Estimated by a model fitted to DFT

[ML-r2SCAN] zinc selenide (No. 216), migration of the palladium interstitial, zinc-blende, q=+1: migration barrier = 0.28 eV
[ML-estimated HSE06] germanium dioxide (No. 136), migration of the tungsten interstitial, rutile, q=0: migration barrier = 1.92 eV
[ML-predicted HSE06] cubic yttrium oxide, Nb_{Y}–Ga_{O} pair (remark: shallow levels aren't counted): (0/+1) CTL above the VBM = 4.01 eV
[surrogate HSE06] ZnTe (F-43m), As on Te's site next to interstitial C (remark: shallow levels aren't counted): (-3/-1) CTL below the CBM = 0.23 eV